Sr<sub>5</sub>Y<sub>2</sub>Tl<sub>3</sub>Au<sub>13</sub>(100) (Ama2) / ML-r²SCAN / E<sub>ad</sub> of H using r²SCAN: -0.21 eV
Ni3Bi2Pb2Se4O17 (C2), neutral O vacancy, O-rich / ML-r2SCAN+U / E<sub>f</sub>: 2.30 eV